# Approximate values from a learned model for known or invented materials

Ir₂NiF₉ (space group I-4)
functional: ML-r2SCAN+U
remark: without LO-TO splitting
highest phonon wavenumber at q = 0 (without LO–TO splitting): 632 cm^-1

BaCaDy4O8 (space group Pmc21)
functional: ML-DD-r2SCANH
remark: 4f levels left out
estimated bandgap energy: 6.06 eV

Se₆Ra₄O₁₃ (space group Pa-3)
functional: ML-r2SCAN+U
estimated bandgap energy: 3.11 eV

monolayer HfSe₂ supported on Ir(111)
functional: ML-r2SCAN+rVV10 with HSE06 band edges
remark: this method failed a lab check
φBn: 0.43 eV

Ba3O2(O2) (space group I4mm)
functional: ML-r2SCAN
r2SCAN-calculated ε_inf: 3.80

amorphous Ti67Hf33 oxide
functional: ML-r2SCAN+rVV10
remark: a learned potential made the glass
formation energy: -3.45 eV/atom

Np₂Te (space group P4/nmm)
functional: ML-r2SCAN+D4
B0: 57 GPa

GaSnSe (2L)
functional: ML-r2SCAN+rVV10
remark: this method failed a lab check
separation energy per unit area: 0.258 J m-2

C₁₈H₂₀AlN₄O₈ (space group P-1)
functional: ML-HSE06
estimated bandgap energy: 3.66 eV

ordered Mg₀.₅Cd₀.₅Se (space group P-4m2), dysprosium substitutional on cadmium, at the allowed chemical potentials that minimize its formation energy
functional: ML-r2SCAN+rVV10 with HSE06 band edges
remark: further charges may be stable
energy of defect formation with the Fermi level at the gap centre: 0.56 eV

Ni₂P/Cd₂SeTe(001) interface
functional: ML-r2SCAN with HSE06 band edges
remark: this method failed a lab check
φBn: 0.15 eV

Be₁₃Pu (space group Fm-3c)
functional: ML-r2SCAN
plasma frequency: 2.63 eV

ErSi/4H-SiC(0001) interface
functional: ML-r2SCAN with HSE06 band edges
remark: this method failed a lab check; 4f levels left out
φBn: 1.11 eV

SrTiO3/PbSnO3 on SrTiO3(001)
functional: an ML model of a dielectric-dependent hybrid with spin–orbit coupling
remark: this method failed a lab check
VBM of SrTiO₃ relative to PbSnO₃: -0.31 eV

phi-Al₁₀Mn₃
functional: ML-r2SCAN
plasma frequency: 2.06 eV

Cr₄GaAgSe₈ (space group F-43m)
functional: ML-r2SCAN+rVV10
B0: 77 GPa